Crystal & Symmetry & Case & Theory & Ionisation energy [eV] \\
\hline
CdTi2O5 & P-1 & (001) surface, from the bulk band edges & ML-HSE06 hybrid DFT & 7.6 \\